Learned estimates of DFT results for known or invented materials (not simulated directly)

Ca14Si13H2O39 in Pm | ML-r²SCAN+U | formation energy from the elements -3.21 eV per atom
Nb3K9O25 in P-4 | ML-r²SCAN+rVV10 | formation energy from the elements -1.57 eV per atom